triclinic NbTi8Y7N16 in P-1; ML-DFT (r2SCAN); cell volume per atom: 11.6 Å^3/atom